Estimates, from a fitted model

# ML-estimated formation enthalpy [eV/atom]; ML-estimated highest optical phonon frequency [cm⁻¹]
In2Ti2Si2O11 is -2.79, 1027
Co5YSi is -0.36, 351
Re6CsSe8Br3 is -0.59, 325
Au3Cr2Cl15 is -0.65, 441
ITl3 is -0.33, 72.7
Li6Ho3Al2P7 is -1.12, 441
TlCu3Se2 is -0.22, 204
Ce0.82Eu0.18O1.9 is -3.74, 547